Estimated by a model fitted to DFT

estimated r2SCAN run on Mo (space group Im-3m), vacancy-mediated S diffusion on the Mo sublattice, bcc finished: migration barrier = 1.41 eV
surrogate r2SCAN run on OSn (space group P4/nmm), interstitial Cr (Cr_i) diffusion, tetragonal, +3 charge state finished: migration barrier = 1.08 eV
ML-estimated HSE06 run on CSi (space group P63mc), interstitial Fe (Fe_i) diffusion, 4H, +3 charge state finished: migration barrier = 2.87 eV
surrogate HSE06 run on Cu2O (space group Pn-3m), interstitial Zn (Zn_i) diffusion, cuprite, neutral finished: migration barrier = 0.45 eV
ML-estimated r2SCAN run on Ge (space group Fd-3m), interstitial Cl (Cl_i) diffusion, diamond-cubic, -1 charge state finished: migration barrier = 1.21 eV
estimated r2SCAN run on O3Sc2 (space group Ia-3), interstitial Se (Se_i) diffusion, bixbyite, +6 charge state finished: migration barrier = 2.58 eV
surrogate r2SCAN run on ordered Si0.5Ge0.5 (space group F-43m), interstitial Zr (Zr_i) diffusion, ordered zinc-blende, +4 charge state finished: migration barrier = 1.81 eV
surrogate r2SCAN run on CdTe (space group F-43m), interstitial W (W_i) diffusion, zinc-blende, +2 charge state finished: migration barrier = 1.05 eV
estimated r2SCAN run on BeO (space group P63mc), F migration by the vacancy mechanism, wurtzite, on O's site, paired with a vacancy of O, charge +3 finished: migration barrier = 1.89 eV
ML-predicted HSE06 run on TiO2 (space group I41/amd), Y migration by the vacancy mechanism, anatase, on Ti's site, paired with a vacancy of Ti, charge -5 finished: migration barrier = 2.28 eV
surrogate HSE06 run on FOY (space group R-3m), interstitial S (S_i) diffusion, rhombohedral, neutral finished: migration barrier = 1.15 eV
estimated r2SCAN run on O3Y2 (space group Ia-3), interstitial Cl (Cl_i) diffusion, bixbyite, +1 charge state finished: migration barrier = 1.66 eV
estimated r2SCAN run on MoS2 (space group P63/mmc), Ni migration by the interstitial mechanism, bulk 2H, charge +2 finished: migration barrier = 1.09 eV
ML-predicted r2SCAN run on NiSi (space group Pnma), Co migration by the vacancy mechanism, orthorhombic, on Si's site, paired with a vacancy of Si finished: migration barrier = 1.76 eV
ML-predicted HSE06 run on GaAs (space group F-43m), Ni migration by the interstitial mechanism, zinc-blende, charge +2 finished: migration barrier = 0.64 eV
ML-estimated r2SCAN run on Ir (space group Fm-3m), vacancy-mediated Sr diffusion on the Ir sublattice, fcc finished: migration barrier = 2.69 eV
surrogate r2SCAN run on HfO2 (space group P21/c), Y migration by the vacancy mechanism, monoclinic, on Hf's site, paired with a vacancy of Hf, charge -5 finished: migration barrier = 2.76 eV
estimated HSE06 run on SnO2 (space group P42/mnm), Br migration by the interstitial mechanism, rutile, charge +3 finished: migration barrier = 1.28 eV
estimated HSE06 run on Si3N4 (space group P63/m), Ga migration by the interstitial mechanism, β-phase, charge +3 finished: migration barrier = 0.12 eV
ML-predicted r2SCAN run on GaInO4Zn (space group P2/m), interstitial Co (Co_i) diffusion, ordered crystalline, +1 charge state finished: migration barrier = 0.48 eV
ML-r2SCAN run on C (space group Fd-3m), interstitial Hf (Hf_i) diffusion, diamond-cubic, +4 charge state finished: migration barrier = 2.71 eV
estimated HSE06 run on Si (space group Fd-3m), interstitial Cl (Cl_i) diffusion, diamond-cubic, -1 charge state finished: migration barrier = 1.23 eV
estimated r2SCAN run on AlAs (space group F-43m), interstitial W (W_i) diffusion, zinc-blende, +3 charge state finished: migration barrier = 1.73 eV
estimated r2SCAN run on AsB (space group F-43m), vacancy-mediated Ni diffusion on the B sublattice, zinc-blende, neutral finished: migration barrier = 3.38 eV
ML-predicted HSE06 run on Si2N2O (space group Cmc21), Pt migration by the interstitial mechanism, orthorhombic, charge +2 finished: migration barrier = 0.99 eV
ML-predicted r2SCAN run on LaAlO3 (space group R-3c), Zr migration by the interstitial mechanism, rhombohedral, charge +2 finished: migration barrier = 1.8 eV
estimated HSE06 run on GaSb (space group F-43m), Ni migration by the interstitial mechanism, zinc-blende, charge +1 finished: migration barrier = 0.35 eV
ML-r2SCAN run on BN (space group P63/mmc), interstitial Pt (Pt_i) diffusion, hexagonal, +2 charge state finished: migration barrier = 0.55 eV
ML-predicted r2SCAN run on TeZn (space group F-43m), vacancy-mediated Nb diffusion on the Zn sublattice, zinc-blende, -1 charge state finished: migration barrier = 1.55 eV
ML-estimated r2SCAN run on W (space group Im-3m), vacancy-mediated Hf diffusion on the W sublattice, bcc finished: migration barrier = 1.98 eV
ML-estimated r2SCAN run on GaP (space group F-43m), interstitial vanadium diffusion, zinc-blende, +3 charge state finished: migration barrier = 1.47 eV
surrogate r2SCAN run on O2Zr (space group P42/nmc), interstitial Na (Na_i) diffusion, tetragonal, +1 charge state finished: migration barrier = 1.98 eV